* Ca4Co9Te5Ir3N4 (P3m1): ML-HSE06 estimated band gap 0.00 eV
* GaAs0.5P0.5/AlAs0.6875P0.3125 heterostructure (substrate: GaAs0.125P0.875(001)): ML-HSE06 + SOC (remark: this method failed a lab check) electron barrier from the first layer into the second -0.57 eV
* ordered W0.5Mo0.5SeS (P-6m2), substitutional Ti on the W site (Ti_W), optimal growth conditions for forming the defect: ML-r2SCAN+rVV10 with HSE06 band edges (remark: further charges may be stable) formation energy with Fermi level in mid gap 0.48 eV
* Co3ErGe2(0001) surface (P63/mmc): ML-r²SCAN adsorption energy of H by r2SCAN -1.04 eV
* Cu(100)/ML ZrS2: ML-r2SCAN+rVV10 with HSE06 band edges (remark: this method failed a lab check) electron barrier 0.37 eV
* β-NaFeO2-type LiGaO2(010)/NiAl(110) interface: ML-r2SCAN+rVV10 with HSE06 band edges electron barrier 1.28 eV
* FeRh3(101) surface (P4/mmm): ML-r²SCAN adsorption energy of COOH by r2SCAN -1.47 eV
* AlTi4C2P (P-6m2): ML-r²SCAN plasma frequency 3.49 eV
* Co2FeAl(111) [Fm-3m]/PtSi(011) [Pnma]: ML-r2SCAN+rVV10 (remark: this method failed a lab check) work of separation 4.02 J/m²
* Zr7YbSr8O24(20-1) surface (P-1): ML-r²SCAN surface energy 1.26 J/m2
* Y6Mg22Zr (R3m), (10-10) surface: ML-r²SCAN work function 3.52 eV
* AgPt in contact with amorphous Al2O3, interfacial oxygen 4.5 nm⁻²: ML-r²SCAN (remark: a learned potential made the glass; this method failed a lab check) effective work function 5.95 eV
* YRh2 on CdS(10-10): ML-r²SCAN interface energy -0.42 J/m²
* amorphous Si55Al27Y18 oxynitride with 40% N: an ML model of a learned potential density 3.32 g/cm³
* Zn2Au3Sc (P-3m1): ML-r²SCAN shear modulus 22.0 GPa
* crystalline Ta3WN4 in contact with amorphous Al2O3: ML-r²SCAN (remark: a learned potential made the glass; this method failed a lab check) effective work function 5.01 eV